Machine-learning estimates for real and hypothetical materials (not calculations):

[ML-r²SCAN+U] LaGdCuTiO6 (P1): mh* = 2.03 m0
[ML-DD-RSH-CAM] Ag2GaAlS4 (I-4), I on S's site (remark: further charges may be stable): (0/−) thermodynamic transition level above the valence band edge = 2.98 eV
[an ML model of a dielectric-dependent hybrid + spin-orbit coupling] β-Al0.75In0.25GaO3/β-Al1.25In0.5Ga0.25O3 on β-Al0.25Ga1.75O3(001) (remark: this method failed a lab check): ΔEv (β-Al0.75In0.25GaO3 relative to β-Al1.25In0.5Ga0.25O3) = 0.05 eV
[ML-r²SCAN] hafnium (Hf) (P6/mmm), isolated Ge solute atom: ΔH_sol (elemental solute reference) = -0.61 eV
[ML-r²SCAN] Ba2GaNbO6 (P4/nmm): mh* = 1.76 m0
[ML-r²SCAN+rVV10] RbPu2SbCl6 (R3): predicted bandgap energy = 0.63 eV
[ML-r²SCAN] Hf5CuCd3 (P63/mcm), (11-20) surface: work function = 4.15 eV
[ML-r²SCAN with HSE06 band edges] bismuth oxide (Bi2O3) (P2_1/c), F_O, at the chemical potential limit most favorable to the defect (remark: further charges may be stable): energy of defect formation with the Fermi level at the gap centre = -0.02 eV